ML estimates

We ran ML-DFT-HSE06 on KLaNb2O7 in P4/mmm and found that its electronic contribution to the dielectric constant is 4.00.